Machine-learning estimates, not calculations

formula  symmetry  case  theory  remark  E(0/-1) − E_VBM [eV]
2H-WS2  P63/mmc  Nb replacing a W atom paired with Ni on the W site  ML-HSE06  shallow levels aren't counted  0.07